## IrHf2Cu (space group Pmmn), neutral Hf vacancy
ML-DFT-r2SCAN results
change in total cell magnetization due to one vacancy: 0.003 Bohr magnetons

## HgInMg2LaAs4 (space group P-1, no. 2), neutral In vacancy
ML-r2SCAN+rVV10 results
change in total cell magnetization due to one vacancy: 0.474 Bohr magnetons

## Pr3Cr4In3N2 (space group P-1), neutral N vacancy
ML-DFT-r2SCAN results
remark: 4f moments left out
change in total cell magnetization due to one vacancy: 0.032 Bohr magnetons

## MgC6F5 (space group Cmcm), neutral Mg vacancy
ML-r2SCAN+rVV10 results
change in total cell magnetization due to one vacancy: 0.039 Bohr magnetons

## Mg9LiO10 (space group P-1, no. 2), neutral O vacancy
ML-DFT-r2SCAN results
change in total cell magnetization due to one vacancy: -0.160 Bohr magnetons

## NiZnThSi3 (space group Fmmm, no. 69), neutral Ni vacancy
ML-DFT-r2SCAN results
change in total cell magnetization due to one vacancy: 0.000 Bohr magnetons

## Ga2Hf3N (space group P4_132, no. 213), neutral Ga vacancy
ML-DFT-r2SCAN results
change in total cell magnetization due to one vacancy: 0.000 Bohr magnetons

## Hg2CuZr3 (space group Cmmm, no. 65), neutral Cu vacancy
ML-DFT-r2SCAN results
change in total cell magnetization due to one vacancy: 0.007 Bohr magnetons

## PtTm4Se3 (space group I4/mmm, no. 139), neutral Se vacancy
ML-DFT-r2SCAN results
remark: 4f moments left out
change in total cell magnetization due to one vacancy: 0.000 Bohr magnetons

## ZrNIn (space group F-43m, no. 216), neutral In vacancy
ML-DFT-r2SCAN results
change in total cell magnetization due to one vacancy: -0.001 Bohr magnetons

## PtCuBiSe2 (space group Cmc2_1, no. 36), neutral Se vacancy
ML-DFT-r2SCAN results
change in total cell magnetization due to one vacancy: 0.002 Bohr magnetons

## Ti8C4N3 (space group C2/m, no. 12), neutral N vacancy
ML-DFT-r2SCAN results
change in total cell magnetization due to one vacancy: -0.003 Bohr magnetons

## MgSrO3 (space group Pnma, no. 62), neutral O vacancy
ML-r2SCAN+U results
change in total cell magnetization due to one vacancy: -0.079 Bohr magnetons

## PtAgAsS2 (space group Cmc2_1, no. 36), neutral S vacancy
ML-DFT-r2SCAN results
change in total cell magnetization due to one vacancy: 0.001 Bohr magnetons

## CuZrP (space group I4mm, no. 107), neutral Zr vacancy
ML-DFT-r2SCAN results
change in total cell magnetization due to one vacancy: 0.000 Bohr magnetons

## Zn2MgS3 (space group Cc, no. 9), neutral S vacancy
ML-DFT-r2SCAN results
change in total cell magnetization due to one vacancy: 0.001 Bohr magnetons